Machine-learning estimates, not calculations

With surrogate DFT-HSE06, we obtain for a pair made of interstitial oxygen and substitutional carbon on the oxygen site in MgO a binding energy of the complex for (C_O-O_i) (q = +6) formed from C_O (q = +6) + O_i (q = 0) (energy released on pairing) of 1.73 eV.

Calculations on N on Si's site next to interstitial Co in diamond cubic Si in Fd-3m with ML-estimated DFT-HSE06 yield a binding energy of the complex for Fermi level in the middle of the gap (energy released on pairing) of 1.22 eV.

Calculations on a pair made of the cobalt interstitial and substitutional silicon on the oxygen site in ZnO with surrogate DFT-HSE06 (remark: shallow levels aren't counted) yield a (2+/+) defect level above the top of the valence band of 1.55 eV.

With ML-estimated DFT-HSE06, we obtain for a pair made of substitutional silicon on the zirconium site and substitutional germanium on the zirconium site in monoclinic ZrO2 a binding energy of the complex for (Ge_Zr-Si_Zr) (q = -2) formed from Ge_Zr (q = -2) + Si_Zr (q = 0) (energy released on pairing) of 0.57 eV.